Machine-learning estimates, not calculations

{"formula": "4H-SiC", "case": "In dopant on a C site next to a S dopant on a C site (InC–SC)", "xc": "ML-estimated HSE06", "binding energy (positive if they attract) (Fermi level at the valence band's top) [eV]": -0.85}
{"formula": "α-Al2O3", "sg": "R-3c, rhombohedral", "case": "As dopant on an O site next to a Fe dopant on an Al site (AsO–FeAl)", "xc": "surrogate HSE06", "remark": "shallow levels aren't counted", "transition level above valence band (+1/0) [eV]": 2.58}
{"formula": "HfO2", "sg": "Pca21, orthorhombic", "case": "Sn dopant on a Hf site next to an Y dopant on a Hf site (SnHf–YHf)", "xc": "ML-HSE06", "remark": "shallow levels aren't counted", "transition level above valence band (+1/0) [eV]": 0.49}
{"formula": "baddeleyite (ZrO2)", "case": "O vacancy defect next to Cu in an interstitial position (Vac_O–Cu_i)", "xc": "ML-predicted HSE06", "binding energy (positive if they attract) (between neutral defects) [eV]": 1.61}